Surrogate-model predictions

At the ML-estimated r²SCAN+rVV10 level, the bcc Nb(111)/tetragonal NbAs(103) interface shows a work of separation (WoS) of 3.18 J/m².